These calculated values have been blurred a little, so none is exact.

The approximate HSE06 value of the pairing energy for neutral defects (positive = bound) for C on N's site next to Li on Ga's site in wurtzite GaN (P63mc) (remark: C_N–Li_Ga can rearrange into a lower defect) is 1.24 eV.
Modelling a Sr–Sr defect pair (Sr_La–Sr_La) in hexagonal lanthanum(III) oxide (P-3m1, No. 164) (remark: the host may rearrange around Sr_La–Sr_La(0)) with approximate HSE06, one finds that the pairing energy for neutral defects (positive = bound) is 1.92 eV.
The highest solute-jump saddle-point energy E_sp obtained with approximate r2SCAN for vacancy-assisted diffusion of substitutional N on S sites in bulk 2H-molybdenum(IV) sulfide (P63/mmc, No. 194, q=+1) (remark: In r2SCAN, at the highest saddle, a mostly empty level lies below the host's valence edge, so the defect may not quite hold this charge there) is about 3.78 eV.
The value we adopt for the approximate r2SCAN lowest site segregation energy ΔE_seg of O in Co at 750 K is -1.1 eV.
The approximate PBE0 functional places the pairing energy for Sc_Hf^{-1} + Sc_Hf^{-1} ⇌ (Sc_Hf-Sc_Hf)^{-2} (positive = bound) for Sc on Hf's site next to Sc on Hf's site in HfO2 (Pca21) at about -0.27 eV.
Within the approximate r2SCAN approximation, the 3D migration barrier for vanadium diffusing interstitially in elemental silicon (Si) (q=0, unpaired electrons: 1) (remark: If the spin changes on the way, to 5 unpaired electrons, the barrier in r2SCAN could be as low as 1.18 eV; In HSE06 the form with 5 unpaired electrons is 0.09 eV lower, and its own barrier is 1.00 eV; If the spin changes on the way, to 3 unpaired electrons, the barrier in r2SCAN could be as low as 1.38 eV; If the spin changes on the way, to 3 unpaired electrons, the barrier in HSE06 could be as low as 1.12 eV) takes the value about 2.08 eV.
